In4Pt4Pd5 (space group I4/m, no. 87) / ML-r2SCAN / bulk modulus: 170 GPa
Sc6Cs3O4N4 (space group P2_1/m, no. 11) / ML-r2SCAN+rVV10 / bulk modulus: 61 GPa
Ge2SbAs3 (space group Pbam) / ML-r2SCAN+rVV10 / bulk modulus: 26.6 GPa
Fe2CdCaO4 (space group P4/mmm, no. 123) / ML-r2SCAN / bulk modulus: 150 GPa
Os4NdP12 (space group Im-3, no. 204) / ML-r2SCAN / bulk modulus: 185 GPa
MgGeC (space group F-43m, no. 216) / ML-r2SCAN / bulk modulus: 108 GPa
Zn2Ag2Sc (space group I4/mmm, no. 139) / ML-r2SCAN / bulk modulus: 92 GPa
In4CrAl5 (space group P4/mmm) / ML-r2SCAN / bulk modulus: 65 GPa
SnPd5Mn (space group C2/m, no. 12) / ML-r2SCAN / bulk modulus: 155 GPa
HfCo2Be (space group Fm-3m) / ML-r2SCAN / bulk modulus: 154 GPa
Cr4O5F2 (space group P-1) / ML-r2SCAN+U / bulk modulus: 151 GPa
ScYK2S4 (space group P2/m, no. 10) / ML-r2SCAN / bulk modulus: 50.8 GPa
Mg4Cu11O15 (space group Pm, no. 6) / ML-r2SCAN / bulk modulus: 134 GPa
CaScPt2Al (space group I-4m2) / ML-r2SCAN / bulk modulus: 104 GPa
Bi35In35CdO (space group Pm, no. 6) / ML-r2SCAN+rVV10 / bulk modulus: 34.9 GPa
LaCaBa2Te4 (space group P2/m, no. 10) / ML-r2SCAN+rVV10 / bulk modulus: 40.7 GPa
Zn2Ag2Pd (space group P-1, no. 2) / ML-r2SCAN / bulk modulus: 120 GPa
Ir2Ni3Cu3Co3Cr (space group R3m, no. 160) / ML-r2SCAN / bulk modulus: 207 GPa
Hf4PdAs2Te4 (space group P2/m, no. 10) / ML-r2SCAN / bulk modulus: 67 GPa
CaAlSiN3 (CASN) (space group Cc, no. 9) / ML-r2SCAN / bulk modulus: 172 GPa
MgSnRu2 (space group Pmc2_1, no. 26) / ML-r2SCAN / bulk modulus: 160 GPa
Fe2LuP2 (space group I4/mmm, no. 139) / ML-r2SCAN / bulk modulus: 166 GPa
CdCa2I2Cl4 (space group Cmc2_1, no. 36) / ML-r2SCAN+rVV10 / bulk modulus: 17.6 GPa
In5Y3 (space group Cmcm, no. 63) / ML-r2SCAN+rVV10 / bulk modulus: 67 GPa